According to ML-r²SCAN, the (1 0 1) face of Ga4La2Ba in Immm has a work function of 2.69 eV.
At the ML-r²SCAN level, the (3 2 1) face of Pd2CaP4 in I4/mmm shows a work function of 4.23 eV.
At the ML-r2SCAN+rVV10 level, the (10-12) surface of Pu3Se2 in P63/mmc shows a work function of 2.94 eV.
According to ML-r²SCAN, the (210) surface of Sc6ZnHg in Pm-3n has a work function of 3.40 eV.
At the ML-r²SCAN level, the (1 1 0) face of InRu5Ta4 in P4/mmm shows a work function of 4.59 eV.
According to ML-r²SCAN, the (10-10) surface of Si3TiN3 in P63/m has a work function of 4.22 eV.
According to ML-r²SCAN, the (0 0 1) face of Pt2PdMgB in P4/mmm has a work function of 4.62 eV.
According to ML-r²SCAN, the (2 1 0) face of Zr3Co2Ge3Mo in P4/mmm has a work function of 4.08 eV.